Rough figures, taken from calculations and perturbed at random.

For a system consisting of H_i at the Ge/Si(111) heterointerface (1.95×10¹⁴ per cm²), the approximate r2SCAN dopant segregation energy (interface minus Si bulk) is about -0.1 eV.
At the approximate r2SCAN level, the E_bind of the vacancy-impurity complex (attractive if > 0) for vacancy-assisted diffusion of substitutional Zn on Au sites in Au is about 0.03 eV.
Applied to rhombohedral ScAlCO(01-12) on a cubic Sc2O3(100) substrate, approximate r2SCAN+rVV10 with HSE06 band edges gives the band offset VBM(film) − VBM(substrate) as about 4.06 eV.
For the (C_{N}–Zr_{Al}) defect complex in AlN, we find the approximate HSE06 binding energy of the complex (energy released on pairing) for neutral defects to be 3.93 eV.
Evaluating the metastable E(-/2-) - E_VBM for the (Va_{Te}–Va_{Zn}) defect complex in TeZn with approximate r2SCAN gives 1.0 eV.
The approximate HSE06 functional places the E_CBM - E(+/0) for the (Si_{Zr}–Y_{Zr}) defect complex in baddeleyite (O2Zr) (remark: the host may rearrange around Si_Zr–Y_Zr(+1)) at about 5.08 eV.
What does approximate HSE06 give for the binding energy of the complex (energy released on pairing) for neutral defects of the (C_{S}–N_{S}) defect complex in 2H-S2W? about 0.7 eV.
Note on vacancy-assisted diffusion of substitutional F on O sites in MgO (q=+1) (remark: At the highest saddle the closed shell isn't the lowest electronic state): highest transition-state energy among solute hops with approximate HSE06 is about 3.60 eV.
For the migration barrier Em in the [0 0 1] direction of Ca migration by the interstitial mechanism in ZrSiO4 (I41/amd, zircon-type, charge +2), approximate r2SCAN yields 0.1 eV.
Modelling interfacial N-site Se in the In0.25Ga0.75N/GaN(0001) heterostructure (2.85×10¹⁴ per cm²) with approximate r2SCAN, one finds that the E(N site, 6th atomic layer of GaN) − E(main interface site) is 0.5 eV.
The approximate HSE06 value of the binding energy of the complex (energy released on pairing) for p-type limit, EF = Ev for the (Ga_{Ge}–Va_{O}) defect complex in argutite (GeO2) is 0.6 eV.
Approximate HSE06 puts the binding energy of the complex (energy released on pairing) for neutral defects for the (Sr_{Hf}–Ti_{Hf}) defect complex in monoclinic HfO4Zr (Pc, an ordered alloy) (remark: the host may rearrange around Sr_Hf–Ti_Hf(0)) at about 1.08 eV.
For the lowest energy found at a separation of 4.02 Å relative to the nearest-neighbor pair (charge state -4) for the (C_{O}–Ca_{Hf}) defect complex in monoclinic HfO2, the approximate r2SCAN value is about -0.9 eV.
For a system consisting of trigonal SiO2(01-11) on a cubic Xe(110) substrate, the approximate r2SCAN+rVV10 with HSE06 band edges band offset VBM(film) − VBM(substrate) is -3.43 eV.
The table lists the approximate PBE0 E(-/2-) - E_VBM for the (Mg_{Si}–Si_{N}) defect complex in β-N4Si3 as 4.52 eV.
Within the approximate HSE06 approximation, the binding energy of the complex (energy released on pairing) for neutral defects for Al on Ti's site next to Y on Ti's site in anatase TiO2 (I41/amd) takes the value about 1.04 eV.
